amorphous Ge32Si28Se40; ML-r2SCAN with HSE06's shift (remark: a learned potential made the glass; this method failed a lab check); predicted Tauc-plot optical bandgap: 1.08 eV
non-crystalline AlHfSiOx (Al:Hf:Si = 49:27:24); ML-r2SCAN with HSE06's shift (remark: a learned potential made the glass; this method failed a lab check); predicted Tauc-plot optical bandgap: 6.01 eV
amorphous Te₆₇S₃₃ (at.%); ML-r2SCAN with HSE06's shift (remark: a learned potential made the glass; this method failed a lab check); predicted Tauc-plot optical bandgap: 0.57 eV
amorphous (TiO₂)₀.₆₁₁(La₂O₃)₀.₂₃₆(Ta₂O₅)₀.₁₅₃; ML-r2SCAN with HSE06's shift (remark: a learned potential made the glass; this method failed a lab check); predicted Tauc-plot optical bandgap: 4.43 eV
amorphous Fe65Hf28Si7 oxynitride with 18% N; ML-r2SCAN with HSE06's shift (remark: a learned potential made the glass; this method failed a lab check); predicted Tauc-plot optical bandgap: 3.57 eV
amorphous Ge₃₇Te₂₁Se₄₂ (at.%); ML-r2SCAN with HSE06's shift (remark: a learned potential made the glass; this method failed a lab check); predicted Tauc-plot optical bandgap: 0.91 eV
amorphous (SnO₂)₀.₅₀₆(Ga₂O₃)₀.₁₅₈(MgO)₀.₂₂₈(In₂O₃)₀.₁₀₈; ML-r2SCAN with HSE06's shift (remark: a learned potential made the glass; this method failed a lab check); predicted Tauc-plot optical bandgap: 2.62 eV
amorphous Al₀.₆₇Si₀.₂₂Y₀.₀₇B₀.₀₄O₀.₆₄₄N₀.₆₄₄; ML-r2SCAN with HSE06's shift (remark: a learned potential made the glass; this method failed a lab check); predicted Tauc-plot optical bandgap: 4.61 eV
amorphous Hf50Ni50 oxynitride with 50% N; ML-r2SCAN with HSE06's shift (remark: a learned potential made the glass; this method failed a lab check); predicted Tauc-plot optical bandgap: 2.99 eV
amorphous (Nb₂O₅)₀.₄₅(La₂O₃)₀.₃₃(B₂O₃)₀.₂₂; ML-r2SCAN with HSE06's shift (remark: a learned potential made the glass; this method failed a lab check); predicted Tauc-plot optical bandgap: 4.53 eV
amorphous Si₀.₅₂Zr₀.₃₉Sn₀.₀₉O₁.₆₆N₀.₂₂₆; ML-r2SCAN with HSE06's shift (remark: a learned potential made the glass; this method failed a lab check); predicted Tauc-plot optical bandgap: 4.43 eV
amorphous Mg₀.₅₆Si₀.₄₄O₁.₂₁₅N₀.₁₅; ML-r2SCAN with HSE06's shift (remark: a learned potential made the glass; this method failed a lab check); predicted Tauc-plot optical bandgap: 5.27 eV
amorphous Al55Y31Sc14 oxynitride with 23% N; ML-r2SCAN with HSE06's shift (remark: a learned potential made the glass; this method failed a lab check); predicted Tauc-plot optical bandgap: 4.34 eV
amorphous (SiO₂)₀.₇₅₈(Nb₂O₅)₀.₂₄₂; ML-r2SCAN with HSE06's shift (remark: a learned potential made the glass; this method failed a lab check); predicted Tauc-plot optical bandgap: 4.70 eV
amorphous Sn43Ga39Zn18 oxide; ML-r2SCAN with HSE06's shift (remark: a learned potential made the glass; this method failed a lab check); predicted Tauc-plot optical bandgap: 2.49 eV
amorphous Si₀.₈₁La₀.₁₉O₀.₈₃₆N₀.₇₁₂; ML-r2SCAN with HSE06's shift (remark: a learned potential made the glass; this method failed a lab check); predicted Tauc-plot optical bandgap: 4.83 eV
amorphous Si₀.₆₁Mg₀.₃₉O₁.₁₁₂N₀.₃₃₂; ML-r2SCAN with HSE06's shift (remark: a learned potential made the glass; this method failed a lab check); predicted Tauc-plot optical bandgap: 5.40 eV
amorphous (Nb₂O₅)₀.₆₅₇(B₂O₃)₀.₁₉₄(SiO₂)₀.₁₄₈; ML-r2SCAN with HSE06's shift (remark: a learned potential made the glass; this method failed a lab check); predicted Tauc-plot optical bandgap: 4.26 eV
amorphous Ge₁₄Sb₂₉P₁₀Se₄₇ (at.%); ML-r2SCAN with HSE06's shift (remark: a learned potential made the glass; this method failed a lab check); predicted Tauc-plot optical bandgap: 0.92 eV
amorphous Hf₅₂Sb₂Te₃₉S₇ (at.%); ML-r2SCAN with HSE06's shift (remark: a learned potential made the glass; this method failed a lab check); predicted Tauc-plot optical bandgap: 2.12 eV
amorphous Ta₂₇Ge₁₅Sb₇Se₅₁ (at.%); ML-r2SCAN with HSE06's shift (remark: a learned potential made the glass; this method failed a lab check); predicted Tauc-plot optical bandgap: 1.73 eV
amorphous Si79Nb21 oxide; ML-r2SCAN with HSE06's shift (remark: a learned potential made the glass; this method failed a lab check); predicted Tauc-plot optical bandgap: 5.00 eV
amorphous (ZrO₂)₀.₆₂(HfO₂)₀.₂₆(GeO₂)₀.₁₂; ML-r2SCAN with HSE06's shift (remark: a learned potential made the glass; this method failed a lab check); predicted Tauc-plot optical bandgap: 5.16 eV
amorphous (SiO₂)₀.₈₁(Na₂O)₀.₁₀₇(K₂O)₀.₀₈₃; ML-r2SCAN with HSE06's shift (remark: a learned potential made the glass; this method failed a lab check); predicted Tauc-plot optical bandgap: 5.99 eV
amorphous (MgO)₀.₈₅(TiO₂)₀.₁₅; ML-r2SCAN with HSE06's shift (remark: a learned potential made the glass; this method failed a lab check); predicted Tauc-plot optical bandgap: 4.43 eV
amorphous Si₀.₆₈Al₀.₂₂Zr₀.₁O₀.₇₃₈N₀.₇₆₈; ML-r2SCAN with HSE06's shift (remark: a learned potential made the glass; this method failed a lab check); predicted Tauc-plot optical bandgap: 3.88 eV
amorphous Ge₂₅Te₆₉S₆ (at.%); ML-r2SCAN with HSE06's shift (remark: a learned potential made the glass; this method failed a lab check); predicted Tauc-plot optical bandgap: 0.61 eV
amorphous Si₀.₆₃Zr₀.₃₇O₁.₁₀₆N₀.₅₉₆; ML-r2SCAN with HSE06's shift (remark: a learned potential made the glass; this method failed a lab check); predicted Tauc-plot optical bandgap: 3.89 eV
amorphous (La₂O₃)₀.₆₂₆(PbO)₀.₃₇₄; ML-r2SCAN with HSE06's shift (remark: a learned potential made the glass; this method failed a lab check); predicted Tauc-plot optical bandgap: 3.09 eV
amorphous (B₂O₃)₀.₄₅(La₂O₃)₀.₄(P₂O₅)₀.₁₅; ML-r2SCAN with HSE06's shift (remark: a learned potential made the glass; this method failed a lab check); predicted Tauc-plot optical bandgap: 6.47 eV
amorphous (PbO)₀.₇₁(Ta₂O₅)₀.₂₉; ML-r2SCAN with HSE06's shift (remark: a learned potential made the glass; this method failed a lab check); predicted Tauc-plot optical bandgap: 3.75 eV
amorphous Hf₀.₅₈La₀.₄₂O₀.₇₁₆N₀.₇₁₆; ML-r2SCAN with HSE06's shift (remark: a learned potential made the glass; this method failed a lab check); predicted Tauc-plot optical bandgap: 3.12 eV